Estimated by a model fitted to DFT

Crystal; Symmetry; System; Functional; Remark; Result
4H-SiC; P6₃mc; Bi_Si–Si_C; ML-HSE06; shallow levels aren't counted; (2+/1+) CTL above the VBM 0.08 eV
zinc-blende SiGe; F-43m; P on Si's site next to interstitial Ge, an ordered alloy; ML-estimated HSE06; shallow levels aren't counted; (3+/1+) CTL above the VBM 0.01 eV
beta-Si3N4; P63/m; Na on Si's site next to Sn on Si's site; ML-HSE06; shallow levels aren't counted; (2−/3−) CTL above the VBM 2.65 eV
sapphire (Al₂O₃); -; Hf_Al–Cuᵢ; ML-predicted HSE06; shallow levels aren't counted; (2+/1+) CTL above the VBM 5.96 eV
monoclinic ZrO2; P21/c; Na on Zr's site next to Sr on Zr's site; estimated HSE06; shallow levels aren't counted; (3−/5−) CTL above the VBM 2.44 eV
rutile GeO₂; P4₂/mnm; Sb_Ge–Te_O; ML-HSE06; shallow levels aren't counted; (3+/2+) CTL above the VBM 0.82 eV
C-type Y₂O₃; -; N_O–P_Y; ML-HSE06; shallow levels aren't counted; (1−/3−) CTL above the VBM 5.05 eV
wurtzite AlN; -; As_N–Si_Al; ML-predicted HSE06; shallow levels aren't counted; (3+/2+) CTL above the VBM 0.07 eV
low quartz (SiO₂); -; Zr_Si–Cᵢ; ML-estimated HSE06; shallow levels aren't counted; (2+/1+) CTL above the VBM 2.13 eV
beta-Ga₂O₃; C2/m; Hf_Ga–P_O; estimated HSE06; shallow levels aren't counted; (4+/2+) CTL above the VBM 1.42 eV
zinc-blende ZnS; F4̄3m; Ca_Zn–N_S; ML-predicted HSE06; shallow levels aren't counted; (1+/0) CTL above the VBM 0.08 eV
monoclinic HfO₂; P2₁/c; Fe_Hf–Nᵢ; ML-predicted HSE06; shallow levels aren't counted; (2−/3−) CTL above the VBM 3.69 eV
ordered Hf₀.₅Zr₀.₅O₂; Pc; Ag_Hf–Ca_Hf, ordered alloy structure; ML-HSE06; shallow levels aren't counted; (3−/4−) CTL above the VBM 2.06 eV
wurtzite ZnO; P6₃mc; Beᵢ–Mnᵢ; ML-estimated HSE06; shallow levels aren't counted; (5+/4+) CTL above the VBM 0.01 eV
rock-salt MgO; -; B_Mg–Zn_Mg; estimated HSE06; shallow levels aren't counted; (0/1−) CTL above the VBM 5.94 eV
wurtzite GaN; -; P_Ga–P_Ga; estimated HSE06; shallow levels aren't counted; (2+/0) CTL above the VBM 3.05 eV
2H-WSe₂; P6₃/mmc; Al_W–Nb_W; surrogate HSE06; shallow levels aren't counted; (1−/2−) CTL above the VBM 0.71 eV
h-BN; P6₃/mmc; Ge_B–Feᵢ; ML-predicted HSE06; shallow levels aren't counted; (1−/2−) CTL above the VBM 5.54 eV
2H-MoS2; P63/mmc; Sr on Mo's site next to Ti on Mo's site; ML-HSE06; shallow levels aren't counted; (1−/2−) CTL above the VBM 0.78 eV
diamond-cubic Ge; Fd-3m; Bi on Ge's site next to interstitial vanadium (V, which isn't a vacancy); ML-predicted HSE06; shallow levels aren't counted; (1+/0) CTL above the VBM 0.59 eV
c-In₂O₃; -; Ni_In–Y_In; ML-HSE06; shallow levels aren't counted; (1+/0) CTL above the VBM 0.82 eV
diamond (C); -; Pd_C–Fᵢ; estimated HSE06; shallow levels aren't counted; (1−/2−) CTL above the VBM 4.32 eV
zinc-blende InP; F4̄3m; Nb_In–Te_P; ML-HSE06; shallow levels aren't counted; (3+/2+) CTL above the VBM 0.23 eV
InGaZnO₄; P2/m; Mg_Ga–Te_O, ordered alloy structure; ML-predicted HSE06; shallow levels aren't counted; (4+/3+) CTL above the VBM 0.32 eV